These calculated values have been blurred a little, so none is exact.

The short answer is that the approximate DFT-r2SCAN free energy change per solute atom on segregation from the bulk to grain boundaries for Mn in Ir at 850 K is about -0.3 eV.
Question: For a Nb-on-Mo substitution adjacent to a Se-on-S substitution (NbMo–SeS) in 2H-MoS<sub>2</sub>, what is the E<sub>b</sub> (> 0 is attractive) for neutral defects in approximate DFT-HSE06? Answer: about -0.35 eV.
For Mg on Al's site next to Si on Al's site in wurtzite AlN (P63mc), we find the approximate DFT-HSE06 E<sub>CBM</sub> - E(+1/0) to be about 5.52 eV.
When an O interstitial adjacent to an O interstitial (O<sub>i</sub>–O<sub>i</sub>) in beta-Si<sub>3</sub>N<sub>4</sub> (P6<sub>3</sub>/m) (remark: O_i–O_i can rearrange into a lower defect) is treated with approximate DFT-HSE06, the E<sub>CBM</sub> - E(-1/-2) is 3.4 eV.
When Sb for Si in plane 2 (site 4, with 1 Co and 4 Si as neighbours) at a contact of amorphous Co0.50Si0.50 on Si, sample 2 is treated with approximate r2SCAN (VASP, relaxed, k points: 4, spin orbit: False), the electron injection barrier shift is about 0.0 eV.
Applied to vacancy-assisted diffusion of substitutional Ni on Au sites in Au (Fm-3m, fcc) (remark: 2 of the search's elastic bands or relaxations gave no result, which could hide a lower path), approximate DFT-r2SCAN gives the binding energy of the solute-vacancy pair (positive when bound) as about 0.07 eV.
With the approximate DFT-HSE06 functional, the E<sub>CBM</sub> - E(-1/-2) for a vacant Mo site adjacent to a H interstitial (Va<sub>Mo</sub>–H<sub>i</sub>) in molybdenite (MoS<sub>2</sub>) (P6<sub>3</sub>/mmc) works out to -0.1 eV.
For a Mg-on-Hf substitution adjacent to a vacant O site (MgHf–VO) in baddeleyite-type HfO<sub>2</sub> (remark: the host may rearrange around Mg_Hf–v_O(+2)), the approximate DFT-r2SCAN E<sub>b</sub> (> 0 is attractive) for (Mg<sub>Hf</sub>-Va<sub>O</sub>) (q = +2) from Mg<sub>Hf</sub> (q = 0) + Va<sub>O</sub> (q = +2) is about 0.9 eV.
Within approximate r2SCAN+rVV10, the ideal work of separation (unrelaxed) for the Ca<sub>2</sub>N/monolayer MoS<sub>2</sub> junction comes to 1.4 J/m^2.
The approximate DFT-r2SCAN functional places the E(+1/-2) - E<sub>VBM</sub> for a Zr-on-Sc substitution adjacent to a vacant Sc site (ZrSc–VSc) in cubic Sc<sub>2</sub>O<sub>3</sub> (remark: the host may rearrange around Zr_Sc–v_Sc(+1)) at about 0.8 eV.
Q: What is the approximate r2SCAN+rVV10 with HSE06 band edges valence-band offset (film minus the substrate) for Fm-3m KF(100) on I-42d ZnCN2(110)? A: about -1.1 eV.
With the approximate DFT-r2SCAN functional, the bulk-to-interface segregation energy ΔE<sub>seg</sub> (In<sub>0.5</sub>Ga<sub>0.5</sub>P bulk reference) for sulfur sitting on arsenic or phosphorus sites where the In<sub>0.5</sub>Ga<sub>0.5</sub>P layer meets the underlying GaAs(001) (0.78×10¹⁴ atoms/cm²) works out to about 0.04 eV.
Based on approximate LDA (VASP, on a learned potential's structure, mesh ang: 32), the segregation energy per defect for a Σ5(210) Rh GB with C_i at site 1 is estimated at about -0.26 eV.
Checked the approximate r2SCAN with HSE06 band edges electron barrier height for the VN/GaN (000-1) metal-semiconductor junction (remark: this method failed its lab check) and got about 1.12 eV.
When the Si-on-Si<sub>0.75</sub>Ge<sub>0.25</sub>(001) heterojunction with C incorporated on an interfacial Ge or Si lattice site (1.66×10¹⁴ atoms/cm²) (remark: the alloy is an ordered stand-in) is treated with approximate DFT-r2SCAN, the interfacial segregation energy (Si bulk reference) is about -0.05 eV.
